Rough figures, taken from calculations and perturbed at random

monoclinic HfO2, Nb_Hf-H_i pair by approximate HSE06 -> charge-conserving binding energy for Nb_Hf(+1) + H_i(+1) → Nb_Hf–H_i(+2) -0.18 eV
α-Al2O3, C_O-C_O pair by approximate HSE06 (remark: C_O–C_O(-4) may not be converged; a level of C_O–C_O may be missing) -> complex binding energy, C_O(-2) + C_O(-2) → C_O–C_O(-4) -0.35 eV
periclase (MgO), complex of a Li_Mg substitution and Li at a Mg site by approximate HSE06 -> transition level for 0/-1 relative to the VBM 0.53 eV
wurtzite AlN, nearest-neighbour pair of the N_i defect and a single Zr atom replacing Al by approximate HSE06 -> pair binding energy (Zr_Al(+1) + N_i(-1) → Zr_Al–N_i(0)) 1.65 eV
monoclinic ZrO2 (space group P21/c), C on O's site next to Sr on Zr's site by approximate HSE06 -> defect-pair binding energy for C_O(0) + Sr_Zr(-2) → C_O–Sr_Zr(-2) 0.43 eV
zinc-blende SiGe, P on Ge's site next to P on Ge's site, an ordered alloy by approximate HSE06 (remark: P_Ge–P_Ge can rearrange into a lower defect) -> CBM-referenced depth of ε(+2/+1) 0.3 eV
wurtzite GaN, nearest-neighbour configuration of O occupying one N site and Sn occupying one Ga site by approximate HSE06 -> binding energy of the neutral pair 0.38 eV
4H-SiC, Mg on Si's site next to Si on C's site by approximate HSE06 -> binding energy (positive if they attract) (Mg_Si(-1) + Si_C(0) → Mg_Si–Si_C(-1)) 0.72 eV
wurtzite ZnO (space group P63mc), S_O substitution paired with S at an O site by approximate HSE06 -> binding energy (positive if they attract) (between neutral defects) 0.34 eV
germanium, H at an interstitial site and a single Si atom replacing Ge on neighbouring sites by approximate HSE06 -> binding energy of the pair in charge state -1 0 eV
β-Ga2O3, Hf on Ga's site next to Hf on Ga's site by approximate HSE06 -> binding energy with pair and constituents neutral -0.27 eV
zinc-blende AlAs, complex of a single Al vacancy and substitutional Si on the Al site at nearest-neighbour separation by approximate HSE06 (remark: Si_Al–v_Al can rearrange into a lower defect) -> ε(+1/0) referenced to the valence band edge 0.67 eV
InGaAs2, interstitial Cl atom in the +1 charge state, ordered zinc-blende by approximate r2SCAN -> energy barrier for diffusion (excluding formation) (within the (0 0 1) plane) 1.22 eV
diamond cubic Si, nearest-neighbour pair of a single S atom replacing Si and one Zn atom in place of a host Si atom by approximate HSE06 -> binding energy in the neutral charge state 2.84 eV
BN (space group P63/mmc), interstitial H diffusion, hexagonal, charge +1 by approximate r2SCAN -> migration barrier (within the (0 0 1) plane) 0.57 eV
CaF2 (space group Fm-3m), empty Ca lattice site next to F at an interstitial site by approximate HSE06 (remark: the host may rearrange around v_Ca–F_i(+1); the host may rearrange around v_Ca(+1); a lower state of v_Ca(+1) may be missing) -> fixed-charge binding energy for v_Ca(+1) + F_i(0) → v_Ca–F_i(+1) 1.1 eV